β-Al1.5Ga0.5O3/β-Al1.25Ga0.75O3 on β-Ga2O3(010) by an ML model of a dielectric-dependent hybrid with spin–orbit coupling (remark: this method failed a lab check) → electron barrier from the first layer into the second -0.17 eV
Ni2TlSbO6 in P-1, at 300 kelvin by ML-r²SCAN+U → isotopically pure lattice thermal conductivity 6.7 W/(m K)
OsNi4La in Cmmm by ML-r²SCAN, from the Fermi surface → mean plasma frequency 3.60 eV
ordered YSb0.8As0.2 in I4/mmm by ML-HSE06 → predicted band gap 0.00 eV
In5YLu6O18 in Cm by ML-r²SCANh → predicted band gap 3.45 eV
Ta3TiSr4O12 in Cmmm by ML-r2SCAN → formation energy -3.25 eV/atom
C2H4N6O4 in P-1, neutral O vacancy (V(O)), oxygen chemical potential at its upper limit by ML-r2SCAN → formation energy 1.28 eV
Bi2Se3 monolayer/Cr(110) by ML-r²SCAN+rVV10 with HSE06 band edges (remark: this method failed a lab check) → electron barrier -0.47 eV
Bi2Pt2O7 in C2/m by ML-r2SCAN → electronic permittivity 7.51
ordered MgSnAs1.5P0.5 in C2, Al on the Sn site (Al(Sn)) by ML-r²SCAN+rVV10 with HSE06 band edges (remark: further charges may be stable) → transition level above valence band (+1/0) 0.01 eV
SnBi2O6(11-20) surface in P312 by ML-r2SCAN → ionization energy 6.54 eV
film of hexagonal Yb3Si5(10-10) on cubic GeTe(111) by ML-r²SCAN+rVV10 (remark: this method failed a lab check) → work of separation 1.34 J/m²
Ta in P6/mmm, Mo at infinite dilution by ML-r2SCAN → heat of solution from its element -0.25 eV
ZnK6Si2O8 in P-1, neutral K vacancy (V(K)), potassium chemical potential at its upper limit by ML-r2SCAN → formation energy 3.58 eV
Ga3InN4 in P-43m, N on In's site by ML-HSE06 (remark: further charges may be stable) → transition level above valence band (0/-1) 2.14 eV
Al6AsP5 in Cm, Si on the P site (Si(P)) by an ML model of the study of a defect (r²SCAN+rVV10, against HSE06's band edges) (remark: further charges may be stable) → defect's formation energy in mid-gap, under the growth that favours it 1.13 eV
Sb2RuS5 in Pmn21 by ML-r²SCAN+rVV10 → predicted band gap 0.41 eV
ReCa2RbN4 in P-1 by ML-r2SCAN → mean electron effective mass 1.62 m_e
TaW on amorphous Al2O3 by ML-r2SCAN (remark: a learned potential made the glass) → unrelaxed work of separation 2.92 J/m²
BaHgAsF in P1, Ba and Hg on each other's sites, charge: 0 by ML-r2SCAN → energy to exchange two nearby atoms 3.09 eV
C11H15N3O4S(10-1) surface in P2/c by ML-r²SCAN+rVV10 → ionization energy 5.38 eV
Y3AgSiSe7 in P63, at 300 K by ML-r2SCAN → isotopically pure lattice thermal conductivity 1.06 W/(m K)
Zn2SeO in P-4m2, neutral Se vacancy (V(Se)), selenium chemical potential at its upper limit by ML-r2SCAN → formation energy 3.00 eV
MnCoTe4 homobilayer by ML-r²SCAN+rVV10 (remark: this method failed a lab check) → work of separation 0.512 J/m²